{"formula": "V4Ag12Te9Se4S3", "sg": "Cmce", "xc": "ML-r2SCAN+rVV10", "predicted bandgap energy [eV]": 0.53}
{"formula": "ML MoS2 contacted by TaC(100)", "xc": "ML-r2SCAN+rVV10", "energy per unit area to separate the interface into unrelaxed slabs [J/m^2]": 0.79}
{"formula": "RbIn2PTe2", "sg": "I-4m2, no. 119", "case": "antisite Rb on the In sublattice (RbIn), in the growth limit that most favours this defect", "xc": "ML-r2SCAN+rVV10 with HSE06 band edges", "remark": "further charges may be stable", "defect formation energy with EF halfway between the VBM and CBM [eV]": 2.53}
{"formula": "MnZn3In3B3O14", "sg": "P-1, no. 2", "case": "diffusion of interstitial Zn, ion charge: 2, path: the easiest", "xc": "ML-r2SCAN on a learned potential's paths", "migration energy [eV]": 0.52}
{"formula": "β-Bi2O3/β-Al0.75In0.5Ga0.75O3 heterostructure grown on β-Al1.5Ga0.5O3(010)", "xc": "an ML model of a dielectric-dependent hybrid + SOC", "remark": "this method failed a lab check", "conduction band step from β-Bi2O3 to β-Al0.75In0.5Ga0.75O3 [eV]": 1.06}
{"formula": "Mg2Rh3Sc(01-12) surface", "sg": "P-3m1, no. 164", "xc": "ML-r²SCAN", "surface energy γ [J/m^2]": 1.79}
{"formula": "CuCd4Zn12Be2AlTe20", "sg": "I-4, no. 82", "xc": "ML-r²SCAN", "compression modulus [GPa]": 48.4}
{"formula": "AgAu3S2(0001) surface", "sg": "R-3m, no. 166", "xc": "ML-r²SCAN", "surface energy γ [J/m^2]": 0.35}
{"formula": "Y2TiMnO6", "sg": "P21/c", "case": "(111) surface", "xc": "ML-RPBE", "E_ads(O) from RPBE [eV]": 0.56}
{"formula": "a-Ta–Si (71 at.% Ta and 29 at.% Si)", "xc": "ML-r2SCAN+rVV10", "remark": "a learned potential made the glass", "energy of formation from the elements [eV/atom]": -0.23}
{"formula": "SrInAlTe4", "sg": "P4/nbm, no. 125", "xc": "ML-r²SCAN", "ion-clamped dielectric constant (r²SCAN)": 7.29}
{"formula": "RuCuSn4", "sg": "I4/mcm, no. 140", "xc": "ML-r²SCAN", "unscreened plasma frequency [eV]": 3.76}